Machine-learning estimates (not calculations)

WSi2 on CdTe(001) was studied in ML-r²SCAN, where its interfacial energy σ equals 2.06 J/m2. Within ML-r²SCAN, La5Si3 on AlGaAs2(001) is found to have an interfacial energy σ of -1.32 J/m2.